Estimated by a model fitted to DFT

P4/mmm PdHg(101) on top of Imma BaAg2(112); estimated r2SCAN+rVV10; interface separation energy 1.69 J/m2
I4/mmm Pa(101) on Cmcm BaPd(010); estimated r2SCAN+rVV10; interface separation energy 1.82 J/m2
Fm-3m NbC(100) on top of Cmcm Pd3S(110); estimated r2SCAN+rVV10; interface separation energy 2.18 J/m2
Pm-3n Mo3Si(100) on top of P2/c MgWO4(010); estimated r2SCAN+rVV10 (remark: this method failed a lab check: work of separation); interface separation energy 1.28 J/m2
Bi(0001)/MoSi-terminated Mo3Si(001) interface; estimated r2SCAN+rVV10 (remark: this method has passed no lab check, and failed one on pairs that react); work of interfacial separation per unit area 1.5 J/m2
Pnma PbBi2S4(001) on R-3c Al2O3(0001); estimated r2SCAN+rVV10; interface separation energy 0.86 J/m2
Fm-3m ZrO2(110) on Pbam Pb3O4(100); estimated r2SCAN+rVV10; interface separation energy 1.04 J/m2
Fm-3m ScSb(100) on top of R-3m CuInO2(01-12); estimated r2SCAN+rVV10 (remark: this method failed a lab check: work of separation); interface separation energy 1.04 J/m2